Formula & Symmetry & Method & ħω_p [eV] \\
\hline
Ir$_{2}$Pd$_{4}$Pt$_{10}$Zn & I4/mmm, No. 139 & ML-r2SCAN & 4.44 \\